Estimates for ideal, clean interfaces

estimated r2SCAN+rVV10 gives Pbcn FeAl3Si2(001) on R-3m LiRhO2(10-14) (remark: this method failed a lab check: work of separation) a work of separation W_sep of 3.37 J/m^2.

estimated r2SCAN+rVV10 gives Na(110) bonded to RuO2(101) (remark: this method has passed no lab check, and failed one on pairs that react) a work of separation W_sep of 1.94 J/m^2.